Properties predicted by machine learning for materials that may not exist (not calculations):

the 1L BiOBr/Cd(10-10) interface was studied in ML-r²SCAN+rVV10, where its work of adhesion W_adh for rigid separation equals 0.28 J m-2. Within ML-r²SCAN+rVV10, monolayer GaSe on 1T-TaS2 is found to have a work of adhesion W_adh for rigid separation of 0.27 J m-2. Within ML-r²SCAN+rVV10, monolayer GeSe on HfTe2 is found to have a work of adhesion W_adh for rigid separation of 0.31 J m-2. the 1L α-In2Se3 (octahedral In down)/PdTe2 interface was studied in ML-r²SCAN+rVV10, where its work of adhesion W_adh for rigid separation equals 0.33 J m-2.